Estimated by a model fitted to DFT

tetragonal MoO2(101)/cubic CaO(100) junction; estimated r2SCAN+rVV10 (remark: this method failed a lab check: work of separation); W_sep 1.14 J/m^2
Pt(001) bonded to MgTiO3(10−14); estimated r2SCAN+rVV10 (remark: this method failed a lab check: a work of adhesion's change between two substrates); W_sep 1.19 J/m^2
Ca(001) on VSi2(0001) (C40 structure); estimated r2SCAN+rVV10 (remark: this method has passed no lab check, and failed one on pairs that react); W_sep 1.92 J/m^2
orthorhombic SrZrO3(001)/tetragonal CuGaTe2(110) junction; estimated r2SCAN+rVV10; W_sep 0.81 J/m^2